Estimated by a model fitted to DFT

{"compound": "Mn2Au(001)/Mo3B2(110)", "method": "surrogate r2SCAN+rVV10", "work of separation [J/m²]": 4.81}
{"compound": "Ca2V2O7(001)/cubic C(111)", "method": "surrogate r2SCAN+rVV10", "work of separation [J/m²]": 1.78}
{"compound": "Ca2Pt3O8(0001)/6H SiC(0001)B", "method": "surrogate r2SCAN+rVV10", "work of separation [J/m²]": 2.74}
{"compound": "InGaAs2(001) [zincblende (100)]/CaMg2As2(10-11)", "method": "surrogate r2SCAN+rVV10", "work of separation [J/m²]": 0.8}
{"compound": "ZrTe2(0001)/TaSe3(10-2)", "method": "surrogate r2SCAN+rVV10", "work of separation [J/m²]": 0.19}
{"compound": "YCu5(0001)/Ca2PI(0001)", "method": "surrogate r2SCAN+rVV10", "remark": "this method failed a lab check: work of separation", "work of separation [J/m²]": 0.41}
{"compound": "CaSO4(100)/MgCl2(0001)", "method": "surrogate r2SCAN+rVV10", "work of separation [J/m²]": 0.21}
{"compound": "Ta2C(0001)/CoGa(110)", "method": "surrogate r2SCAN+rVV10", "work of separation [J/m²]": 4.68}
{"compound": "HoAs(100)/TaN(10-10) [P-6m2]", "method": "surrogate r2SCAN+rVV10", "work of separation [J/m²]": 1.39}
{"compound": "P4/nmm TaMoN(001) on Pm-3m HfRu(111)", "method": "surrogate r2SCAN+rVV10", "work of separation [J/m²]": 2.98}
{"compound": "Cmcm TlI(010) on P4mm BaTiO3(210)", "method": "surrogate r2SCAN+rVV10", "work of separation [J/m²]": 0.63}
{"compound": "CoSi2(110)/MgI2(0001)", "method": "surrogate r2SCAN+rVV10", "remark": "this method failed a lab check: work of separation", "work of separation [J/m²]": 0.35}
{"compound": "Ibam SiS2(110) on I-42d ZnGeP2(100)", "method": "surrogate r2SCAN+rVV10", "work of separation [J/m²]": 0.21}
{"compound": "NbRu(101)/WC(10-11)", "method": "surrogate r2SCAN+rVV10", "work of separation [J/m²]": 4.81}
{"compound": "Sc(0001)/β-gallia-structured Ga2O3(010) interface", "method": "surrogate r2SCAN+rVV10", "remark": "this method failed a lab check: a work of adhesion's change between two substrates", "work of separation [J/m²]": 4.22}
{"compound": "Fd-3m NdPt2(110) on P63/mmc Hf(10-11)", "method": "surrogate r2SCAN+rVV10", "work of separation [J/m²]": 4.1}
{"compound": "Rh(001)/Re-terminated ReB2(0001) interface", "method": "surrogate r2SCAN+rVV10", "remark": "this method has passed no lab check, and failed one on pairs that react", "work of separation [J/m²]": 6.05}
{"compound": "cubic La(111)/LiNbO3(11-20)", "method": "surrogate r2SCAN+rVV10", "remark": "this method failed a lab check: work of separation", "work of separation [J/m²]": 1.95}
{"compound": "WB2(0001)/AlN(0001)A", "method": "surrogate r2SCAN+rVV10", "remark": "this method failed a lab check: work of separation", "work of separation [J/m²]": 4.48}
{"compound": "cubic CdS(110)/La2O2Te(103)", "method": "surrogate r2SCAN+rVV10", "work of separation [J/m²]": 0.69}
{"compound": "Ba2PbO4(112)/AgCu2PS4(010)", "method": "surrogate r2SCAN+rVV10", "work of separation [J/m²]": 0.74}
{"compound": "Pd(111)/BaF2(111) interface", "method": "surrogate r2SCAN+rVV10", "remark": "this method failed a lab check: a work of adhesion's change between two substrates", "work of separation [J/m²]": 0.65}
{"compound": "Cu(111)/Cs2GeF6(110)", "method": "surrogate r2SCAN+rVV10", "remark": "this method failed a lab check: work of separation", "work of separation [J/m²]": 0.31}
{"compound": "P6/mmm YSi2(11-20) on Pm-3n V3Sn(111)", "method": "surrogate r2SCAN+rVV10", "work of separation [J/m²]": 3.38}